Estimates, from a fitted model

Columns: ML-estimated refractive index; ML-estimated thermal conductivity [W/(m K)]; ML-estimated formation enthalpy [eV per atom]; ML-estimated highest optical phonon frequency [cm⁻¹]
Tl₁.₄Cu₀.₆GeS₃: 2.8 0.53 -0.43 427
NdCd₂PN₄: 2.5 4.38 -0.70 953
NdYO₃: 2.1 2.53 -3.84 607